Estimated by a model fitted to DFT

Task: estimate the surrogate HSE06 result for a complex of C at an O site and Cd substituting for Si in alpha-quartz SiO2 (P3221).
Answer: complex binding energy with E_F at the conduction band's bottom -2.55 eV

Task: estimate the ML-HSE06 result for a single O interstitial paired with substitutional La on the Hf site at nearest-neighbour distance in monoclinic HfO2 (P21/c).
Answer: binding energy (positive if they attract) (La_Hf(-1) + O_i(-2) → La_Hf–O_i(-3)) 0.17 eV

Q: What does ML-HSE06 give for a nearest-neighbor pair of interstitial hydrogen and a germanium atom occupying a silicon site in 4H-SiC (P63mc)?
A: The binding energy (positive if they attract) (between neutral defects) is 0.01 eV.

Q: What does estimated HSE06 give for Te in place of one Si atom beside Fe on the Si site in c-Si?
A: The energy released by the reaction Fe_Si(0) + Te_Si(+2) → Fe_Si–Te_Si(+2) is 0.66 eV.

Task: estimate the estimated HSE06 result for substitutional Nb on the Si sublattice next to Si on the N site in beta-Si3N4 (P63/m).
Answer: pair binding energy at total charge -3 0.74 eV

Q: What does surrogate HSE06 give for a Nb_Zn substitution beside a Ba_Zn substitution in wurtzite ZnO (P63mc)?
A: The complex binding energy for total charge +3 is 0.11 eV.

Task: estimate the estimated HSE06 result for a complex of substitutional Lu on the Al sublattice and a S_N substitution in wurtzite AlN (P63mc).
Answer: binding energy for all-neutral constituents 0.21 eV

Task: estimate the ML-HSE06 result for the C-on-O substitution and Sn at a site normally held by Zr on neighbouring sites in monoclinic ZrO2.
Answer: fixed-charge binding energy for C_O(+4) + Sn_Zr(0) → C_O–Sn_Zr(+4) 1.09 eV

Task: estimate the surrogate HSE06 result for Ta on B's site next to W on B's site in bulk hexagonal BN.
Answer: charge-conserving binding energy for Ta_B(-1) + W_B(-1) → Ta_B–W_B(-2) 1.7 eV

Task: estimate the ML-HSE06 result for a Fe_i interstitial beside a selenium atom occupying a phosphorus site in zinc-blende InP (F-43m).
Answer: binding energy (positive if they attract) (Se_P(+1) + Fe_i(0) → Se_P–Fe_i(+1)) 0.05 eV

Q: What does ML-estimated HSE06 give for interstitial cobalt next to a nitrogen interstitial in θ-Al2O3?
A: The binding energy of the complex formed via Co_i(+2) + N_i(0) → Co_i–N_i(+2) is 0.63 eV.

Q: What does ML-predicted HSE06 give for Mn at an interstitial site with a single C atom replacing N as its nearest neighbour in wurtzite GaN (P63mc)?
A: The pair binding energy for a Fermi level at the conduction band's bottom is 0.32 eV.

Q: What does ML-estimated HSE06 give for Ga at a C site next to a K atom at an interstitial site in diamond (C)?
A: The binding energy (positive if they attract) (Ga_C(0) + K_i(+1) → Ga_C–K_i(+1)) is 0.79 eV.

Q: What does estimated HSE06 give for Fe at a site normally held by Ga immediately neighbouring the Hf_Ga substitutional defect in beta-Ga2O3 (C2/m)?
A: The complex binding energy with E_F at mid-gap is 0.06 eV.

Task: estimate the estimated HSE06 result for the Be_Ca-F_i complex in fluorite CaF2.
Answer: association energy for Be_Ca(0) + F_i(0) → Be_Ca–F_i(0) 0.76 eV

Task: estimate the surrogate HSE06 result for the O monovacancy with Li at a site normally held by La as its nearest neighbour in hexagonal La2O3.
Answer: fixed-charge binding energy for Li_La(0) + v_O(+2) → Li_La–v_O(+2) 0.96 eV

Q: What does ML-HSE06 give for In substituting for Y adjacent to Si occupying one Y site in cubic Y2O3?
A: The binding energy for all-neutral constituents is 0.38 eV.

Task: estimate the ML-HSE06 result for a complex of Cu on the Sn site and Zn substituting for Sn in rutile SnO2.
Answer: binding energy (positive if they attract) (Cu_Sn(-1) + Zn_Sn(-1) → Cu_Sn–Zn_Sn(-2)) 0.72 eV

Task: estimate the estimated HSE06 result for I on the O site paired with substitutional Te on the O sublattice in litharge-type SnO.
Answer: neutral-state association energy 0.11 eV

Task: estimate the estimated HSE06 result for the Ca-on-Ga substitution and C on the Sb sublattice side by side in zinc-blende GaSb.
Answer: energy gain upon C_Sb(-1) + Ca_Ga(-1) → C_Sb–Ca_Ga(-2) 0.31 eV

Task: estimate the ML-estimated HSE06 result for the nearest-neighbour pair of substitutional La on the Ga site and Ta on the Zn sublattice in crystalline InGaZnO4, with Ga and Zn ordered in rows.
Answer: binding energy at E_F = the conduction band's bottom 0.19 eV

Task: estimate the ML-DFT-HSE06 result for Ca on Mo's site next to interstitial vanadium (V, which isn't a vacancy) in 2H-MoS2 (P63/mmc).
Answer: pair binding energy (energy released on pairing) for (Ca_Mo-vanadium_i)⁺ formed from Ca_Mo⁻ + vanadium_i²⁺ 1.59 eV

Task: estimate the ML-predicted HSE06 result for interstitial Cu in the first coordination shell of the Be_Ge substitutional defect in α-quartz GeO2 (P3121).
Answer: binding energy of the 0 complex 2.7 eV

Task: estimate the surrogate HSE06 result for Ba on the Zr site next to the Hf vacancy in HfZrO4 (Pc) (an ordered alloy).
Answer: association energy for Ba_Zr(-2) + v_Hf(-4) → Ba_Zr–v_Hf(-6) -0.32 eV